Machine-learning estimates, not calculations

With ML-predicted r2SCAN+rVV10, we obtain for the La(001)/β-silicon nitride-structured Si3N4(0001) interface (remark: this method failed its lab check) a work of interfacial separation per unit area of 2.62 J/m².
Calculations on P-31m Ta2N(0001) grown on R-3m Ba3Nb2O8(0001) with ML-predicted r2SCAN+rVV10 (remark: this method failed a lab check: work of separation) yield an interface separation energy of 0.71 J/m².
With ML-predicted r2SCAN+rVV10, we obtain for I4/mmm Sr4As2O(101) grown on R-3 MgTiO3(0001) an interface separation energy of 1.52 J/m².
With ML-predicted r2SCAN+rVV10, we obtain for I-42d CuGaS2(101) grown on Fm-3m Na2O(110) an interface separation energy of 0.93 J/m².
With ML-predicted r2SCAN+rVV10, we obtain for F-43m SiC(110) grown on Fm-3m GeTe(110) an interface separation energy of 2.13 J/m².
Calculations on Pm-3m HoTl(111) grown on P63/mmc MoTe2(0001) with ML-predicted r2SCAN+rVV10 (remark: this method failed a lab check: work of separation) yield an interface separation energy of 0.96 J/m².
Calculations on Pm-3m ZrRh3(100) grown on P63/mmc NiSb(10-11) with ML-predicted r2SCAN+rVV10 yield an interface separation energy of 3.76 J/m².
Calculations on Fe(110) on SrO-ended SrTiO3(001) (cubic perovskite structure) with ML-predicted r2SCAN+rVV10 (remark: this method failed a lab check: a work of adhesion's change between two substrates) yield a work of interfacial separation per unit area of 1 J/m².
Calculations on Pnma Ir3Si4(100) grown on Fm-3m Co2MnGa(100) with ML-predicted r2SCAN+rVV10 yield an interface separation energy of 4.44 J/m².
Calculations on Pm-3m TlBr(110) grown on I-42d CaGeN2(001) with ML-predicted r2SCAN+rVV10 yield an interface separation energy of 0.93 J/m².
With ML-predicted r2SCAN+rVV10, we obtain for Cmcm HfGe2(010) grown on P4/nmm CaHBr(001) (remark: this method failed a lab check: work of separation) an interface separation energy of 0.55 J/m².
Calculations on Cmce CoGe2(110) on Fd-3m LaRu2(111) with ML-predicted r2SCAN+rVV10 yield an interface separation energy of 3.02 J/m².
With ML-predicted r2SCAN+rVV10, we obtain for Pnma MoO3(100) grown on Cmce BaSiN2(010) an interface separation energy of 0.98 J/m².
With ML-predicted r2SCAN+rVV10, we obtain for P63/mmc V2GaC(0001) grown on P4/mmm NbRu(110) an interface separation energy of 5.33 J/m².
With ML-predicted r2SCAN+rVV10, we obtain for I4/mmm TiAl3(001) grown on Pm-3n Nb3Te(111) an interface separation energy of 3.33 J/m².
With ML-predicted r2SCAN+rVV10, we obtain for P6/mmm YB2(10-11) grown on Fm-3m Ar(100) (remark: this method failed a lab check: work of separation) an interface separation energy of 0.22 J/m².
With ML-predicted r2SCAN+rVV10, we obtain for P42/mnm Ti2N(110) on P4/nmm InBi(001) an interface separation energy of 2.58 J/m².
With ML-predicted r2SCAN+rVV10, we obtain for Pnnm Zr2Se(100) on R-3m Bi2GeTe4(0001) (remark: this method failed a lab check: work of separation) an interface separation energy of 1.28 J/m².
Calculations on Pm-3n W(100) grown on P63/mmc Be(10-10) with ML-predicted r2SCAN+rVV10 yield an interface separation energy of 4.96 J/m².
With ML-predicted r2SCAN+rVV10, we obtain for P6/mmm TiB2(0001) on P4/nmm SnO(001) (remark: this method failed a lab check: work of separation) an interface separation energy of 1.9 J/m².
Calculations on Cmcm InI(010) grown on C2/m Ga4GeO8(20-1) with ML-predicted r2SCAN+rVV10 yield an interface separation energy of 0.42 J/m².
Calculations on the Zr(0001)/rutile-structured SiO2(100) interface with ML-predicted r2SCAN+rVV10 (remark: this method failed a lab check: a work of adhesion's change between two substrates) yield a work of interfacial separation per unit area of 1.51 J/m².
Calculations on Pm-3m RuAl(100) grown on F-43m VFeSb(110) with ML-predicted r2SCAN+rVV10 (remark: this method failed a lab check: work of separation) yield an interface separation energy of 4.48 J/m².
Calculations on Fm-3m SnTe(110) grown on I41/a HfGeO4(112) with ML-predicted r2SCAN+rVV10 yield an interface separation energy of 0.72 J/m².